compound, space group, system, theory, remark, result
SnO monolayer contacted by Ir(110), -, -, ML-r²SCAN+rVV10, -, unrelaxed work of separation 2.95 J/m²
Lu2SrS4, "Cmcm, no. 63", -, ML-HSE06, -, estimated band gap 2.20 eV
Pb2Ni5Li2O12, "P-1, no. 2", -, ML-r²SCAN+U, -, electron effective mass 1.67 m_e
Fm-3m Ba2MgWO6(100)/I41/amd CaCrO4(100) junction, -, -, ML-r²SCAN+rVV10, this method failed a lab check, work of separation 0.95 J/m²
HfGeO4, I41/a, Ta on Ge's site, ML-HSE06, further charges may be stable, transition level above valence band (+1/0) 5.03 eV
calcium pyrophosphate (Ca2P2O7), "P42, no. 77", -, ML-r²SCAN, without LO-TO splitting, highest zone-center phonon 1190 cm-1
TlTh3C (111), "Pm-3m, no. 221", -, ML-r²SCAN+rVV10, -, work function 3.56 eV
MgCN2, R-3m, O on N's site, ML-r²SCAN with HSE06 band edges, further charges may be stable, transition level above valence band (+1/0) 3.02 eV
Al2GaP3, "Cc, no. 9", substitutional indium on the aluminum site (InAl), "an ML model of the study of a defect (r²SCAN, against HSE06's band edges)", further charges may be stable, "defect's formation energy in mid-gap, under the growth that favours it 0.19 eV"
CaPrNi2O6, Pmn21, -, ML-r²SCAN, 4f levels left out, estimated band gap 0.00 eV
Li2In2(N2O4)3·2H2O, P21/c, -, ML-r²SCAN+rVV10, -, electron effective mass 11.7 m_e
Ba4GeSiSe8 (010), "Pmc21, no. 26", from the bulk band edges, ML-HSE06, -, ionization potential 5.03 eV
BeMn2C3 (100), "Pmma, no. 51", -, ML-r²SCAN, -, work function 4.35 eV
Pd6HfLa, "Fm-3m, no. 225", -, ML-r²SCAN, -, plasma frequency 4.07 eV
PbSnO3/BaTiO3 on SrSnO3(001), -, -, an ML model of a dielectric-dependent hybrid with spin–orbit coupling, this method failed a lab check, hole barrier from the first layer into the second 0.28 eV
NaSbO3–KTaO3 heterointerface on NdGaO3(001), -, -, an ML model of a dielectric-dependent hybrid with spin–orbit coupling, this method failed a lab check, hole barrier from the first layer into the second -0.62 eV
HfTeO3, "R-3, no. 148", -, ML-r²SCAN, -, shear modulus 21.3 GPa
Ta8Se2Al, P-1, -, ML-r²SCAN, -, plasma frequency 2.19 eV
HfTe (211), "I41md, no. 109", -, ML-r²SCAN, -, surface energy 1.12 J/m2
InCuSr2O3S, "P4/nmm, no. 129", -, ML-r²SCAN, -, hole mass 1.12 m_e
I4/mcm TiSb2(112)/P63/mmc BN(0001) interface, -, -, ML-r²SCAN+rVV10 with HSE06 band edges, this method failed a lab check, electron barrier 2.94 eV
SnBeTl2S4, "I-42m, no. 121", -, ML-r²SCAN+rVV10, -, hole mass 0.59 m_e
Ti3Y–amorphous Al2O3 interface, -, -, ML-r²SCAN, a learned potential made the glass; this method failed a lab check, effective work function 3.45 eV
amorphous Y0.8Hf0.2O1.6/Si stack, -, -, ML-r²SCAN with hybrid band edges, a learned potential made the glass; this method failed a lab check, electron barrier 1.65 eV
a-Si0.6Al0.35Ti0.05Ox, -, -, an ML model of a learned potential, -, density 2.37 g/cm³
P-3m1 Ho2O2Se(01-11) deposited on P63mc GaN(11-20), -, -, ML-r²SCAN+rVV10 with HSE06 band edges, 4f levels left out, valence offset (film less substrate) 0.77 eV
Sn2RhSr2, "C2/m, no. 12", -, ML-r²SCAN, -, plasma frequency 2.85 eV
BaMg12Sc2Ni4O20, P-1, (011) surface, ML-r²SCAN, -, surface energy 1.04 J/m2
CrBa24Sb5I30, "C2/m, no. 12", -, ML-HSEsol, -, estimated band gap 0.92 eV
CuMnCaSiO5, "C2, no. 5", -, ML-r²SCAN, -, estimated band gap 0.56 eV
RbAs, P212121, (101) surface, "ML-BEEF-vdW, on RPBE's structures", -, adsorption energy of H by BEEF-vdW 0.30 eV
monolayer SnO on Re(0001), -, -, ML-r²SCAN+rVV10 with HSE06 band edges, this method failed a lab check, electron barrier 1.59 eV